# Predictions of a model fitted to DFT for materials that may not exist (not calculations)

Formula & Functional & Remark & E [GPa] \\
\hline
glassy ZrBON (23.5 at.% Zr, 15 at.% B, 45.5 at.% O and 16 at.% N) & ML-r2SCAN+rVV10 & a learned potential made the glass & 121 \\
glassy germanium titanium hafnium tantalum oxide (Ti/(Ge+Ti+Hf+Ta) = 0.19, Hf/(Ge+Ti+Hf+Ta) = 0.09, Ta/(Ge+Ti+Hf+Ta) = 0.04) & ML-r2SCAN+rVV10 & a learned potential made the glass & 59 \\
glassy LaZrLuSiON (21.2 at.% La, 10.6 at.% Zr, 6.1 at.% Lu, 2.9 at.% Si, 42.1 at.% O and 17.2 at.% N) & ML-r2SCAN+rVV10 & a learned potential made the glass & 92 \\
glassy indium gallium silicon oxide (Ga/(In+Ga+Si) = 0.23, Si/(In+Ga+Si) = 0.15) & ML-r2SCAN+rVV10 & a learned potential made the glass & 102 \\